Machine-learning estimates, not calculations

Within ML-estimated r²SCAN+rVV10, a ScPd3(100) [Pm-3m]/Li2AgSb(110) [F-43m] stack (remark: this method failed a lab check: work of separation) is found to have an interface separation energy of 2.27 J m-2. a TiSi2(001) [Cmcm]/TaC(100) [Fm-3m] stack was studied in ML-estimated r²SCAN+rVV10, where its interface separation energy equals 1.94 J m-2. C2/m Nb6C5(11-1) on Pnma PtSi(100) was studied in ML-estimated r²SCAN+rVV10, where its interface separation energy equals 3.46 J m-2. Fd-3m Si(100) on Pna21 BiInO3(110) was studied in ML-estimated r²SCAN+rVV10, where its interface separation energy equals 1.48 J m-2.